Neural-network predictions for known or invented materials (not calculations):

We ran ML-r²SCAN+rVV10 on the monoclinic Zn3Mo2O9(001)/rhombohedral InF3(01-12) interface and found that its shortest distance across is 1.96 Å.
When Cu1 Mn1 Pt1 Zn1 (No. 47) is calculated with ML-r2SCAN, the resistivity times mean free path along worst axis is 19.6 ×10⁻¹⁶ Ω m².
We ran ML-r2SCAN on Bi1 Ge1 Hf2 (No. 160) and found that its permittivity at 633 nm (ε1) is 8.3.
When O9 V2 Zn4 (No. 107) is calculated with ML-r2SCAN, the distance to the next conduction band is 0.05 eV.